Formula & Symmetry & Theory & Result \\
\hline
Sr4EuTl6PdCl20 & P3 & ML-r2SCAN+rVV10 & V/N 29.7 Å³ per atom \\
Ga₈H₁₀B₂ & #12 & ML-r2SCAN + SOC & E_g (r2SCAN+SOC) 1.23 eV \\